Estimated by a model fitted to DFT

thallium(0001) on strontium oxide (001) (rock salt type) | estimated r2SCAN+rVV10 (remark: this method failed a lab check: a work of adhesion's change between two substrates) | interface separation energy: 0.6 J m⁻²
Fm-3m ThGe(100) grown on Fd-3m NdPt2(100) | estimated r2SCAN+rVV10 | work of separation per unit area: 2.6 J m⁻²
P-6m2 niobium nitride (10-11) grown on Pbcn dimolybdenum carbide (111) | estimated r2SCAN+rVV10 | work of separation per unit area: 4.3 J m⁻²
Fm-3m germanium telluride (110) grown on F-43m cadmium selenide (100) | estimated r2SCAN+rVV10 | work of separation per unit area: 0.4 J m⁻²
I4/mmm K2MgH4(001) grown on Fd-3m germanium(100) | estimated r2SCAN+rVV10 | work of separation per unit area: 1 J m⁻²
Fm-3m CsF(100) on F-43m BeS(100) | estimated r2SCAN+rVV10 | work of separation per unit area: 1 J m⁻²
C2/m Ni3Sn4(100) grown on Pnnm platinum digermanide (010) | estimated r2SCAN+rVV10 | work of separation per unit area: 2.4 J m⁻²
P42/mnm SnO2(100) on Fm-3m Ba2MgWO6(110) | estimated r2SCAN+rVV10 | work of separation per unit area: 1.4 J m⁻²
Pnma NaMgF3(001) on F-43m GaSb(110) | estimated r2SCAN+rVV10 | work of separation per unit area: 0.3 J m⁻²
Immm K2PtS2(011) grown on Ibam silicon diselenide (010) | estimated r2SCAN+rVV10 | work of separation per unit area: 0.2 J m⁻²
Fm-3m Cu(111) on Fm-3m CaF2(110) | estimated r2SCAN+rVV10 (remark: this method failed a lab check: work of separation) | work of separation per unit area: 0.5 J m⁻²
I4/mmm TiGa3(112) grown on P-3m1 BaMg2P2(0001) | estimated r2SCAN+rVV10 (remark: this method failed a lab check: work of separation) | work of separation per unit area: 1.2 J m⁻²
Pnnm nickel diantimonide (010) grown on Fd-3m SrPd2(100) | estimated r2SCAN+rVV10 | work of separation per unit area: 2 J m⁻²
Pm-3n trichromium silicide (110) grown on Pm-3n tungsten(110) | estimated r2SCAN+rVV10 | work of separation per unit area: 6.1 J m⁻²
P63/m Nb3Se4(10-10) grown on R-3c chromia(01-12) | estimated r2SCAN+rVV10 (remark: this method failed a lab check: work of separation) | work of separation per unit area: 1.6 J m⁻²
Imma BaAg2(121) on Fm-3m DyH2(111) | estimated r2SCAN+rVV10 | work of separation per unit area: 1.2 J m⁻²
P6/mmm BaAg5(10-10) grown on R-3m RbLuS2(10-14) | estimated r2SCAN+rVV10 (remark: this method failed a lab check: work of separation) | work of separation per unit area: 0.6 J m⁻²
I41/amd yttrium disilicide (103) grown on I4/mmm lanthanum oxytelluride (103) | estimated r2SCAN+rVV10 (remark: this method failed a lab check: work of separation) | work of separation per unit area: 1.1 J m⁻²
Pm-3m FeNi3(100) on Fm-3m Al(111) | estimated r2SCAN+rVV10 | work of separation per unit area: 4.6 J m⁻²
Pnma dinickel germanide (001) grown on P6/mmm zirconium diboride (10-11) | estimated r2SCAN+rVV10 | work of separation per unit area: 4.1 J m⁻²
Fm-3m palladium(100) grown on Fm-3m lanthanum(111) | estimated r2SCAN+rVV10 | work of separation per unit area: 4.3 J m⁻²
I41md tantalum arsenide (001) grown on F-43m gallium antimonide (110) | estimated r2SCAN+rVV10 (remark: this method failed a lab check: work of separation) | work of separation per unit area: 2.6 J m⁻²
C2/m gallium oxide (100) grown on I4/mmm Ba3In2O6(001) | estimated r2SCAN+rVV10 | work of separation per unit area: 0.9 J m⁻²
I4/mcm ditantalum boride (101) grown on P-3m1 magnesium iodide (0001) | estimated r2SCAN+rVV10 (remark: this method failed a lab check: work of separation) | work of separation per unit area: 0.6 J m⁻²